# Learned estimates of DFT results for real and hypothetical materials (not simulated directly)

We ran ML-r2SCAN+U on Sr2CoTaO6 (C2/m) and found that its hole density of states mass is 10.9 m_e.
We ran ML-r2SCAN+U on monoclinic NiMnO₄B (Pc, monoclinic) and found that its hole density of states mass is 6.3 m_e.
When cubic LiRb₂AsCl₆ (Fm-3m, cubic) is calculated with ML-r2SCAN+rVV10, the hole density of states mass is 6.1 m_e.
We ran ML-DFT (r2SCAN) on triclinic Ta₈BeZn₁₅N₂₄ (P1, triclinic) and found that its hole density of states mass is 3.14 m_e.
When triclinic TiK₃TeSe₂O₃ (P1, triclinic) is calculated with ML-r2SCAN+rVV10, the hole density of states mass is 4.5 m_e.
We ran ML-r2SCAN+rVV10 on orthorhombic PbSnInPuBr₈ (C222, orthorhombic) and found that its hole density of states mass is 3.40 m_e.
We ran ML-r2SCAN+rVV10 on C7H9BrClNO4 (P-1) and found that its hole density of states mass is 9.1 m_e.
We ran ML-DFT (r2SCAN) on orthorhombic Mo₄Mn₂As₂P₄O₂₇ (Fddd, orthorhombic) and found that its hole density of states mass is 8.7 m_e.
We ran ML-r2SCAN+U on K2TlB3F12 (P-1) and found that its hole density of states mass is 12.5 m_e.
We ran ML-r2SCAN+U on Rb2MgNiF6 (P4/mmm) and found that its hole density of states mass is 17.4 m_e.
We ran ML-DFT (r2SCAN) on rhombohedral GaAuO₂ (R-3m, rhombohedral) and found that its hole density of states mass is 2.25 m_e.
We ran ML-r2SCAN+U on orthorhombic RbNiOF₃ (Pbam, orthorhombic) and found that its hole density of states mass is 17.4 m_e.
When tetragonal ReAcNa₂N₄ (I-4, tetragonal) is calculated with ML-DFT (r2SCAN), the hole density of states mass is 8.1 m_e.
When Fr2Li2TiS4 (P42/mcm) is calculated with ML-r2SCAN+rVV10, the hole density of states mass is 2.13 m_e.
We ran ML-DFT (r2SCAN) on monoclinic Au₃Si₂O₈I (C2/c, monoclinic) and found that its hole density of states mass is 6.3 m_e.
When monoclinic Li₃Te₃AsP₂Se₃ (P2/m, monoclinic) is calculated with ML-DFT (r2SCAN), the hole density of states mass is 1.12 m_e.